monoclinic C2H6NaMn3PS in P2_1/c / ML-r2SCAN+rVV10 / predicted gap slope with log volume: 1.33 eV
orthorhombic Mg5Tc2Ir3Pd2Ru3 in Pmmm / ML-r2SCAN meta-GGA / interband ε2 (1.25 eV): 41.6
trigonal ordered MgTe0.2S0.8 in P3m1, 300 K / ML-r2SCAN+rVV10 / heat capacity weighted anharmonic linewidth percent of frequency: 0.97
Mn4Zn3BF19 in P21/m / ML-r2SCAN+U / hole density of states mass: 7.2 m_e